Estimated by a model fitted to DFT

formula; symmetry; system; theory; migration barrier [eV]
wurtzite gallium nitride; -; migration of the Cl_{N}–V_{N} pair, 1+ charge state; ML-predicted r2SCAN; 4.37
fluorite-type nickel disilicide; -; migration of the Mg_{Si}–V_{Si} pair; ML-r2SCAN; 1.99
rhombohedral lithium tantalate; -; diffusion of interstitial Pt, 2+ charge state; ML-estimated HSE06; 2.02
diamond-cubic carbon; -; migration of the Pt_{C}–V_{C} pair, 2+ charge state; ML-r2SCAN; 8.53
zinc blende gallium phosphide; -; migration of the Re_{Ga}–V_{Ga} pair, 1- charge state; surrogate r2SCAN; 2.62
rutile tin dioxide; -; diffusion of interstitial S, 2- charge state; ML-HSE06; 0.48
zinc blende ZnSe; -; diffusion of interstitial Be, 2+ charge state; ML-predicted r2SCAN; 0.71
rhombohedral LAO; -; diffusion of interstitial H, 1+ charge state; surrogate r2SCAN; 0.51
ZrO2; P42/nmc; Te migration by the interstitial mechanism, tetragonal, charge +4; estimated r2SCAN; 2.21
Sc2O3; Ia-3; Fe migration by the interstitial mechanism, bixbyite, charge +3; ML-HSE06; 1.53
fcc platinum; -; migration of the S_{Pt}–V_{Pt} pair; ML-estimated r2SCAN; 0.65
Ga2O3; C2/m; Si migration by the interstitial mechanism, β-phase, charge +2; estimated r2SCAN; 0.97
zircon-type hafnium silicate; -; diffusion of interstitial Pt, 1+ charge state; ML-estimated r2SCAN; 0.77
wurtzite zinc oxide; -; diffusion of interstitial Ga, 1+ charge state; ML-estimated HSE06; 0.72
hexagonal lanthana; -; diffusion of interstitial Si, 2+ charge state; ML-estimated r2SCAN; 1.7
BeO; P63mc; P migration by the interstitial mechanism, wurtzite, charge -1; ML-r2SCAN; 1.59